Neural-network predictions for possibly hypothetical materials

Within ML-DFT (r2SCAN), Sc5SiGePb5S8 in P-6m2 is found to have a plasma frequency ω<sub>p</sub> of 3.24 eV. V<sub>2</sub>Pt<sub>6</sub>Ge in #189 was studied in ML-DFT (r2SCAN), where its plasma frequency ω<sub>p</sub> equals 2.60 eV. Rh<sub>2</sub>TaSc in #123 was studied in ML-DFT (r2SCAN), where its plasma frequency ω<sub>p</sub> equals 5.48 eV. Sr2Zr4Sb12Pd6Rh3Au3 in P4/mmm was studied in ML-DFT (r2SCAN), where its plasma frequency ω<sub>p</sub> equals 3.09 eV. Within ML-DFT (r2SCAN), Pd<sub>2</sub>RhMg<sub>5</sub> in #55 is found to have a plasma frequency ω<sub>p</sub> of 4.62 eV. Within ML-DFT (r2SCAN), In<sub>5</sub>FeCa in #123 is found to have a plasma frequency ω<sub>p</sub> of 3.28 eV. Ta5WMn4 in P4/mmm was studied in ML-DFT (r2SCAN), where its plasma frequency ω<sub>p</sub> equals 4.45 eV. Within ML-DFT (r2SCAN), Zr2Sc2AlPd6Pt3 in P4mm is found to have a plasma frequency ω<sub>p</sub> of 3.82 eV. Ba3Cu4 in R-3m was studied in ML-DFT (r2SCAN), where its plasma frequency ω<sub>p</sub> equals 2.91 eV. In<sub>4</sub>PtMg in #162 was studied in ML-DFT (r2SCAN), where its plasma frequency ω<sub>p</sub> equals 5.71 eV. In<sub>2</sub>ZnCa in #63 was studied in ML-DFT (r2SCAN), where its plasma frequency ω<sub>p</sub> equals 4.65 eV. Mo<sub>2</sub>Zn in #69 was studied in ML-DFT (r2SCAN), where its plasma frequency ω<sub>p</sub> equals 4.91 eV. Within ML-DFT (r2SCAN), Nb2Rh3Si in P63/mmc is found to have a plasma frequency ω<sub>p</sub> of 3.65 eV. Ba12Al2AgMoAu9 in I4/mmm, tetragonal was studied in ML-DFT (r2SCAN), where its plasma frequency ω<sub>p</sub> equals 2.64 eV. Within ML-DFT (r2SCAN), Ta<sub>2</sub>TiGe<sub>2</sub> in #127 is found to have a plasma frequency ω<sub>p</sub> of 2.47 eV. AgCo<sub>4</sub>Zr<sub>3</sub>Nd<sub>2</sub>CaSr in #6 was studied in ML-DFT (r2SCAN), where its plasma frequency ω<sub>p</sub> equals 1.92 eV. Within ML-r²SCAN+rVV10, from the Fermi surface, Nb<sub>4</sub>PdTe<sub>4</sub> in #55 is found to have a ⟨ω<sub>p</sub>⟩ of 1.63 eV. MgLa<sub>2</sub>Ge<sub>6</sub> in #12 was studied in ML-DFT (r2SCAN), where its plasma frequency ω<sub>p</sub> equals 2.50 eV. Within ML-DFT (r2SCAN), PtWMo<sub>2</sub> in #123 is found to have a plasma frequency ω<sub>p</sub> of 6.03 eV. Zn<sub>2</sub>Pd<sub>4</sub>ScMg in #166 was studied in ML-DFT (r2SCAN), where its plasma frequency ω<sub>p</sub> equals 6.03 eV. Sr4PtAg3 in Pmm2 was studied in ML-DFT (r2SCAN), where its plasma frequency ω<sub>p</sub> equals 3.82 eV. CaZr2Mo2Pd12 in Amm2 was studied in ML-DFT (r2SCAN), where its plasma frequency ω<sub>p</sub> equals 3.06 eV. Within ML-DFT (r2SCAN), Hf<sub>2</sub>Te<sub>3</sub> in #12 is found to have a plasma frequency ω<sub>p</sub> of 2.61 eV. Within ML-DFT (r2SCAN), Co<sub>4</sub>Lu<sub>3</sub>Ca<sub>3</sub>Ge<sub>5</sub>B in #99 is found to have a plasma frequency ω<sub>p</sub> of 2.55 eV. CuNi<sub>4</sub>Er in #216 was studied in ML-DFT (r2SCAN), where its plasma frequency ω<sub>p</sub> equals 3.50 eV. Nb<sub>2</sub>Si<sub>3</sub> in #69 was studied in ML-r²SCAN, from the Fermi surface, where its ⟨ω<sub>p</sub>⟩ equals 3.10 eV. InLa<sub>3</sub> in #221 was studied in ML-DFT (r2SCAN), where its plasma frequency ω<sub>p</sub> equals 3.68 eV. Within ML-DFT (r2SCAN), Sn<sub>6</sub>Zn<sub>2</sub>MgY<sub>3</sub> in #166 is found to have a plasma frequency ω<sub>p</sub> of 3.92 eV. Within ML-DFT (r2SCAN), W<sub>4</sub>PbO<sub>12</sub> in #229 is found to have a plasma frequency ω<sub>p</sub> of 4.59 eV. Within ML-DFT (r2SCAN), In<sub>3</sub>Ag<sub>2</sub>RhCa<sub>3</sub> in #160 is found to have a plasma frequency ω<sub>p</sub> of 4.16 eV. Zn2In4BiAu in P31m was studied in ML-DFT (r2SCAN), where its plasma frequency ω<sub>p</sub> equals 5.97 eV. BiFePd<sub>2</sub> in #123 was studied in ML-DFT (r2SCAN), where its plasma frequency ω<sub>p</sub> equals 3.92 eV.